| Compound | Theory | Remark | n-type SBH [eV] |
|---|---|---|---|
| NbP(101)/Bi2O2Se(103) contact | ML-r2SCAN+rVV10 with HSE06 band edges | this method failed a lab check | -0.4 |
| P63/mmc Ti3Al(10-10) on P3121 Te(10-10) | ML-r2SCAN+rVV10 with HSE06 band edges | this method failed a lab check | 0.4 |
| P63/mmc Ti2GaC(0001) on I-42d CuGaTe2(103) | ML-r2SCAN+rVV10 with HSE06 band edges | this method failed a lab check | 0.7 |
| Pnnm Zr2Se(100) on I41/a SrZnF4(112) | ML-r2SCAN+rVV10 with HSE06 band edges | this method failed a lab check | 0.9 |
| MgAu(110)/LaN(100) contact | ML-r2SCAN+rVV10 with HSE06 band edges | this method failed a lab check | -0.4 |
| PtSb(10-11)/cubic SrZrO3(100) contact | ML-r2SCAN+rVV10 with HSE06 band edges | this method failed a lab check | 2.3 |
| Im-3m Fe(110) on P-3m1 CaO2H2(0001), fit 2 | ML-r2SCAN+rVV10 with HSE06 band edges | this method failed a lab check | 2.9 |
| TaN(11-20) [P-62m]/P2O5(100) contact | ML-r2SCAN+rVV10 with HSE06 band edges | this method failed a lab check | 2.2 |